{"formula": "Hg4O12PbTl3", "sg": "No. 6", "xc": "ML-DFT-r2SCAN", "E-modulus [GPa]": 74}
{"formula": "Bi3P9Se22Te2", "sg": "No. 11", "xc": "ML-r2SCAN + SOC", "spin splitting ΔEVB [meV]": 0.00}
{"formula": "AgO5TiV", "sg": "No. 216", "xc": "ML-r2SCAN+U", "ferromagnetic stabilization energy relative to the lowest competing magnetic order [meV per magnetic atom]": -1}
{"formula": "CeMg2O6Zr", "sg": "No. 146", "xc": "ML-r2SCAN+U shifted to the HSE06 gap", "energy at which direct absorption first reaches 1 per micrometre [eV]": 4.25}